* cubic LiF(100) grown on cubic LiI(100), lattice match 2: ML-r2SCAN+rVV10 (remark: this method failed a lab check) work of separation 0.2 J/m²
* tetragonal Pb2InI5 (I4/mcm, no. 140): ML-r2SCAN+rVV10 hole mass 1.0 m_e
* rhombohedral AuCrS2 (R-3m, no. 166): ML-r²SCAN predicted band gap 1.3 eV
* In0.25Ga0.75Sb/In0.25Al0.75As0.875Sb0.125 on AlAs0.125Sb0.875(001): ML-HSE06 + SOC (remark: this method failed a lab check) electron barrier from the first layer into the second 0.1 eV
* tetragonal FrSn2I5 (I4/mcm, no. 140): ML-r2SCAN+rVV10 hole mass 1.5 m_e
* TiBiF7 (Pa-3), O on F's site: ML-HSE (remark: further charges may be stable) transition level above valence band (0/-1) 2.0 eV
* orthorhombic SrGa4Te7(010) surface (Pmn21, no. 31): ML-r2SCAN+rVV10 surface energy 0.4 J/m²
* PdH on Si(111): ML-r2SCAN with HSE06 band edges (remark: this method failed a lab check) electron barrier 0.6 eV